These calculated values have been blurred a little, so none is exact.

What does approximate HSE06 give for the binding energy (positive if they attract) (between neutral defects) of the V_In–V_As center in CuAu-type InGaAs₂ (chemically ordered alloy) (remark: v_In can rearrange into a lower defect)? 2.04 eV.
The approximate HSE06 binding energy (positive if they attract) (between neutral defects) for the Ti_Hf–La_Hf center in HfZrO₄ (Pc, chemically ordered alloy) is about 0.51 eV.
Method: approximate HSE06; property: binding energy (positive if they attract) (between neutral defects); structure: the Na_Zn–In_Zn center in zincite (ZnO) (remark: a level of Na_Zn may be missing); value: about 3.1 eV.
The short answer is that the approximate HSE06 binding energy (positive if they attract) (between neutral defects) for N on O's site next to S on O's site in monoclinic HfO2 (P21/c) (remark: a level of N_O–S_O may be missing) is 0.9 eV.
Q: What is the approximate HSE06 binding energy (positive if they attract) (between neutral defects) for the Sn_Si–In_Si center in diamond cubic Si? A: about -0.17 eV.
What does approximate HSE06 give for the binding energy (positive if they attract) (between neutral defects) of Li on Al's site next to S on N's site in wurtzite AlN (P63mc)? 5.33 eV.
Question: For the B_Ga–B_Ga center in ZB GaAs, what is the binding energy (positive if they attract) (between neutral defects) in approximate HSE06? Answer: 0.42 eV.
Evaluating the binding energy (positive if they attract) (between neutral defects) for the Zn_Si–Bi_Si center in diamond cubic Si (Fd3̄m) with approximate HSE06 gives 1.6 eV.
Q: What is the approximate HSE06 binding energy (positive if they attract) (between neutral defects) for Si on Y's site next to a vacancy of O in cubic Y2O3 (Ia-3)? A: about 1.40 eV.
Within the approximate HSE06 approximation, the binding energy (positive if they attract) (between neutral defects) for N on S's site next to P on S's site in 2H-MoS2 (P63/mmc) takes the value about 0.64 eV.
The binding energy (positive if they attract) (between neutral defects) obtained with approximate HSE06 for the Ti_Al–C_O center in alpha-Al₂O₃ is about 1.8 eV.
Using approximate HSE06, we find that the binding energy (positive if they attract) (between neutral defects) for the N_Se–Cl_Se center in zinc-blende ZnSe is about 2.85 eV.
For reference, the approximate HSE06 binding energy (positive if they attract) (between neutral defects) for the Ti_Hf–N_O center in zircon-type HfSiO₄ is 0.70 eV.
